Estimates, from a fitted model

# ML-estimated band gap [eV]; ML-estimated Knoop hardness [GPa]; ML-estimated electronic dielectric constant; ML-estimated thermal conductivity λ [W/(m K)]
Ga₄Ag₂Te₇: 1.17 2.17 9.2 1.5
Sn₀.₅Ge₀.₅S: 1.37 1.01 11.4 1.1
Sr3CoTe2O9: 3.04 6.4 3.76 2.0
Na₂CdIr₂S₆: 1.27 3.04 7.3 2.4
Cs₂Ag₀.₉Na₀.₁BiCl₆: 2.75 0.88 3.92 0.38
Cu₂Mo₃S₄: 0.88 4.39 13.3 2.2
BiP₀.₉₆Nb₀.₀₄Se₃: 1.07 1.15 12.2 0.8
Na₂S₀.₃Se₀.₇: 2.14 0.83 3.56 3.8
Tl₄SiSe₄: 1.60 0.76 8.6 0.30
Nd2.1Sm0.9CuSnSe7 (P63): 1.55 3.46 7.8 0.63
LiSb₃(BiO₃)₄: 2.99 4.11 5.2 1.2
La0.92Gd0.08AlO3: 6.06 12.1 4.37 7.5
Ba₃Sn₀.₄₆Bi₂.₅₄Se₈: 0.78 1.15 11.1 0.45
K₂Ag₃Bi₃S₇: 1.22 0.96 9.2 0.52
Ba₄Bi₆O₁₃: 2.69 2.99 5.00 1.2
NiIn₂S₀.₀₂Se₃.₉₈: 1.02 2.07 8.5 2.1
Cs₂TlSbCl₆: 2.64 0.67 3.88 0.41
La₀.₈Pr₁.₂Zr₂O₇ (Fd3̄m): 4.82 11.0 4.34 1.5
GdHo3S6: 2.05 3.26 6.8 1.4
Y0.1Pr0.9H3: 2.20 5.2 7.4 3.3
Cu₀.₄Zn₀.₆O: 2.14 5.3 4.67 5.5
K₂.₅₅Rb₀.₄₅Nb₂S₁₁: 2.06 1.31 4.97 1.2
Ca₀.₁₂Ni₀.₈₈O: 3.62 7.8 4.91 9
La₀.₉₃Y₀.₀₇H₃O₃: 5.49 3.03 3.31 2.0